ML-r2SCAN and r2SCAN+rVV10 predicts that Cs₃Rb₃H₂Cl₂F₂ (Cm, monoclinic) has a static permittivity of 6.42.
ML-HSE06 + SOC gives the InAs–Mg₀.₉₃₇₅Hg₀.₀₆₂₅Se heterointerface, (001) orientation, at the in-plane lattice constant of InAs (remark: this method failed a lab check) an electron barrier from the first layer into the second of 1.11 eV.